| compound | symmetry | functional | mean κ_lat at 300 K with no phonon–isotope scattering (r2SCAN phonon BTE) [W/(m·K)] |
|---|---|---|---|
| Sr4P2O9 | P-3c1, No. 165 | ML-r2SCAN | 1.0 |